Estimated by a model fitted to DFT

ML-predicted DFT-HSE06 predicts that the Fe_Cu-Zr_Cu complex in cuprite Cu2O has an association energy (> 0 is attractive) for (Fe_Cu-Zr_Cu)^{+2} formed from Fe_Cu^{+1} + Zr_Cu^{+1} of -0.26 eV. surrogate DFT-HSE06 gives the Te_Si-Co_i complex in Si an association energy (> 0 is attractive) for (Te_Si-Co_i)^{+3} formed from Te_Si^{+2} + Co_i^{+1} of -0.83 eV. ML-estimated DFT-HSE06 gives the I_O-P_N complex in orthorhombic N2OSi2 (Cmc21) (remark: shallow levels aren't counted) a (+1/+2) defect level above the top of the valence band of 0.64 eV. ML-predicted DFT-HSE06 gives the Cd_Ga-P_O complex in beta-Ga2O3 (C2/m) (remark: shallow levels aren't counted) an acceptor ionization energy (-1/0) of 3 eV. ML-estimated DFT-HSE06 gives the C_P-Ca_Ga complex in GaP an association energy (> 0 is attractive) for (C_P-Ca_Ga)^{0} formed from C_P^{-1} + Ca_Ga^{-1} + 2 h⁺ of 0.26 eV. ML-estimated DFT-r2SCAN gives indium interstitial migration in hexagonal CSi (P63mc) (4H, q=+1) a migration barrier of 2.24 eV. surrogate DFT-HSE06 gives the B_In-Mn_i complex in InP an association energy (> 0 is attractive) for neutral defects of 0.32 eV. surrogate DFT-r2SCAN gives chlorine interstitial migration in MgO (q=+3) a migration barrier of 2.47 eV. ML-DFT-HSE06 gives the C_O-Co_i complex in monoclinic HfO2 an association energy (> 0 is attractive) for (C_O-Co_i)^{+6} formed from C_O^{+4} + Co_i^{+2} of -1.18 eV. surrogate DFT-HSE06 gives the Re_Sc-S_O complex in cubic O3Sc2 an association energy (> 0 is attractive) for (Re_Sc-S_O)^{+1} formed from Re_Sc^{+1} + S_O^{0} of 0.65 eV. surrogate DFT-HSE06 predicts that the As_W-As_W complex in 2H-Se2W (P63/mmc) (remark: shallow levels aren't counted) has a (-2/-1) defect level above the top of the valence band of 0.79 eV. estimated DFT-HSE06 gives the B_Ge-Ge_i complex in Ge (remark: shallow levels aren't counted) a (-1/+1) defect level above the top of the valence band of 0.61 eV. ML-DFT-HSE06 gives Sn migration by the interstitial mechanism in ZrO2 (P42/nmc) (tetragonal, charge +2) a migration barrier of 1.78 eV. ML-predicted DFT-HSE06 gives Cu on Ga's site next to interstitial F in zinc-blende GaAs (F-43m) (remark: shallow levels aren't counted) a (-3/-2) defect level above the top of the valence band of 1.02 eV. surrogate DFT-HSE06 predicts that silicon interstitial migration in rhombohedral AlLaO3 (R-3c) (rhombohedral, q=+2) has a migration barrier of 1.66 eV. ML-DFT-r2SCAN gives palladium interstitial migration in cubic In2O3 (Ia-3) (bixbyite, q=+4) a migration barrier of 1.73 eV.